According to ML-r2SCAN with HSE06 band edges, Mo₅Si₃/InP(110) (remark: this method failed a lab check) has an electron injection barrier of 0.28 eV.

At the ML-r2SCAN with HSE06 band edges level, ScNi₂/Si(001) (remark: this method failed a lab check) shows an electron injection barrier of 0.31 eV.

According to ML-r2SCAN with HSE06 band edges, Yb₃Si₅/AlN(101̄0) (remark: this method failed a lab check) has an electron injection barrier of 2.46 eV.

At the ML-r2SCAN with HSE06 band edges level, YSn3 on diamond(110) (remark: this method failed a lab check) shows an electron injection barrier of 4.15 eV.

At the ML-r2SCAN with HSE06 band edges level, Zr₂Si/6H-SiC(0001) (remark: this method failed a lab check) shows an electron injection barrier of 0.95 eV.

According to ML-r2SCAN with HSE06 band edges, TaIr3 on α-Ga2O3(0001) (remark: this method failed a lab check) has an electron injection barrier of 0.86 eV.

At the ML-r2SCAN with HSE06 band edges level, NbPt₂/α-Ga₂O₃(0001) (remark: this method failed a lab check) shows an electron injection barrier of 0.78 eV.

At the ML-r2SCAN with HSE06 band edges level, TiRu/F-terminated diamond(110) (remark: this method failed a lab check) shows an electron injection barrier of 1.30 eV.

At the ML-r2SCAN with HSE06 band edges level, V₂B₃/GaN(101̄0) (remark: this method failed a lab check) shows an electron injection barrier of 0.89 eV.

At the ML-r2SCAN with HSE06 band edges level, ScPt₃/diamond(110) (remark: this method failed a lab check) shows an electron injection barrier of 4.22 eV.

At the ML-r2SCAN with HSE06 band edges level, BaSi₆/Si(111) (remark: this method failed a lab check) shows an electron injection barrier of 0.66 eV.

According to ML-r2SCAN with HSE06 band edges, CoSi₂/c-BN(001) (remark: this method failed a lab check) has an electron injection barrier of 3.12 eV.

According to ML-r2SCAN with HSE06 band edges, YZn₁₂/diamond(111) (remark: this method failed a lab check) has an electron injection barrier of 4.26 eV.

At the ML-r2SCAN with HSE06 band edges level, Nb₃Rh/AlN(0001) (remark: this method failed a lab check) shows an electron injection barrier of 2.70 eV.

According to ML-r2SCAN with HSE06 band edges, NbH₂/AlN(0001) (remark: this method failed a lab check) has an electron injection barrier of 1.75 eV.

According to ML-r2SCAN with HSE06 band edges, VRh/H-terminated diamond(110) (remark: this method failed a lab check) has an electron injection barrier of 4.68 eV.

According to ML-r2SCAN with HSE06 band edges, W5Si3 on Si(110) (remark: this method failed a lab check) has an electron injection barrier of 0.54 eV.

At the ML-r2SCAN with HSE06 band edges level, NbAl₃/CdSe(0001) (remark: this method failed a lab check) shows an electron injection barrier of -0.40 eV.

According to ML-r2SCAN with HSE06 band edges, La₃Se₄/ZnO(0001̄) (remark: this method failed a lab check) has an electron injection barrier of 0.13 eV.

At the ML-r2SCAN with HSE06 band edges level, ZrPt3 on β-Ga2O3(001) (remark: this method failed a lab check) shows an electron injection barrier of 0.40 eV.

At the ML-r2SCAN with HSE06 band edges level, TaMoN on SiGe(001) (remark: this method failed a lab check) shows an electron injection barrier of 0.76 eV.

According to ML-r2SCAN with HSE06 band edges, RhSi/ZnO(0001̄) (remark: this method failed a lab check) has an electron injection barrier of 0.18 eV.

At the ML-r2SCAN with HSE06 band edges level, YSe/ZnO(0001) (remark: this method failed a lab check) shows an electron injection barrier of -0.17 eV.

According to ML-r2SCAN with HSE06 band edges, YRh2 on AlGaN2(0001) (remark: this method failed a lab check) has an electron injection barrier of 1.67 eV.

At the ML-r2SCAN with HSE06 band edges level, ZrIr₃/ZnO(0001) (remark: this method failed a lab check) shows an electron injection barrier of -0.66 eV.

According to ML-r2SCAN with HSE06 band edges, Nb₃Te/c-BN(110) (remark: this method failed a lab check) has an electron injection barrier of 3.07 eV.

At the ML-r2SCAN with HSE06 band edges level, ScPd₂Ga/InAlAs₂(001) (remark: this method failed a lab check) shows an electron injection barrier of 0.38 eV.

At the ML-r2SCAN with HSE06 band edges level, Pd₂Ge/SiGe(110) (remark: this method failed a lab check) shows an electron injection barrier of 0.73 eV.

At the ML-r2SCAN with HSE06 band edges level, Zr₂Ni/GaAs(110) (remark: this method failed a lab check) shows an electron injection barrier of 0.51 eV.

According to ML-r2SCAN with HSE06 band edges, NbPt2 on Si(111), with segregated C (remark: this method failed a lab check) has an electron injection barrier of 0.72 eV.

At the ML-r2SCAN with HSE06 band edges level, PdTe₂/In₂AsP(110) (remark: this method failed a lab check) shows an electron injection barrier of 0.04 eV.

At the ML-r2SCAN with HSE06 band edges level, ScB₁₂/O-terminated diamond(110) (remark: this method failed a lab check) shows an electron injection barrier of 3.07 eV.